compound, space group, method, remark, result
orthorhombic Cu3PSe4 (010) grown on cubic CsF (100), -, ML-r²SCAN+rVV10, this method failed a lab check, work of separation 0.20 J/m²
Rb3K3ZnF8, R-3m, ML-r²SCAN+D4, -, bulk modulus 33.2 GPa